orthorhombic Hg3Ta2(PdO4)F10 (Fdd2); ML-r²SCAN+rVV10 shifted to the HSE06 gap; birefringence at 589 nm: 0.220
tetragonal Rb2PdF4 (P42/mnm); ML-r²SCAN shifted to the HSE06 gap; birefringence at 589 nm: 0.0244
Cu5Mn2O2(PO4)4 (C2); ML-r²SCAN+U shifted to the HSE06 gap; birefringence at 589 nm: 0.244
orthorhombic BiHfZrO6 (Cmm2); ML-r²SCAN shifted to the HSE06 gap; birefringence at 589 nm: 0.38